# Values estimated by a neural network for possibly hypothetical materials (not calculations)

Formula, Space group, Case, Method, Result
LiYRe4P4Pt2O24, P-1, at 300 K, ML-r2SCAN, monoisotopic lattice thermal conductivity 3.1 W/m·K
ScSn2SbSe6, R3, temperature: 300, ML-r2SCAN+rVV10, "isotopically pure average lattice thermal conductivity at 300 K (r2SCAN, BTE) 1.3 W/m·K"
triclinic BrClLi2O4Sr4, "P-1, no. 2", at 300 K, ML-r2SCAN+U, monoisotopic lattice thermal conductivity 1.9 W/m·K
Ba2SrHgPt2O6, C2/m, -, ML-r2SCAN, "isotopically pure average lattice thermal conductivity at 300 K (r2SCAN, BTE) 3.0 W/m·K"
Ba4Te3S, Pmm2, -, ML-r2SCAN+rVV10, "isotopically pure average lattice thermal conductivity at 300 K (r2SCAN, BTE) 3.0 W/m·K"
cubic AgGa5S8, "F-43m, no. 216", at 300 K, ML-r2SCAN, monoisotopic lattice thermal conductivity 2.1 W/m·K
monoclinic HfLa2O13Si3Zn2, "C2/m, no. 12", -, ML-r2SCAN, "isotopically pure average lattice thermal conductivity at 300 K (r2SCAN, BTE) 2.4 W/m·K"
RuIrTaSe6, P-1, at 300 K, ML-r2SCAN, monoisotopic lattice thermal conductivity 10 W/m·K
TlSBr, P21/c, -, ML-r2SCAN+rVV10, "isotopically pure average lattice thermal conductivity at 300 K (r2SCAN, BTE) 0.4 W/m·K"
tetragonal AlBiN3NbS3, "P4mm, no. 99", temperature: 300, ML-r2SCAN, "isotopically pure average lattice thermal conductivity at 300 K (r2SCAN, BTE) 7 W/m·K"
Ga2SiS, I-42d, -, ML-r2SCAN, "isotopically pure average lattice thermal conductivity at 300 K (r2SCAN, BTE) 13 W/m·K"
orthorhombic Hf5O14Ti2, "Cmc21, no. 36", -, ML-r2SCAN, "isotopically pure average lattice thermal conductivity at 300 K (r2SCAN, BTE) 3 W/m·K"